Estimated by a model fitted to DFT

[ML-estimated HSE06] rutile SnO2, Mo–Ni defect pair (Mo_Sn–Ni_i): binding energy (positive if they attract) (Mo_Sn(0) + Ni_i(0) → Mo_Sn–Ni_i(0)) = 0.51 eV
[ML-HSE06] monoclinic ZrO2, K–Sc defect pair (K_Zr–Sc_Zr): binding energy (positive if they attract) (K_Zr(0) + Sc_Zr(-1) → K_Zr–Sc_Zr(-1)) = 0.69 eV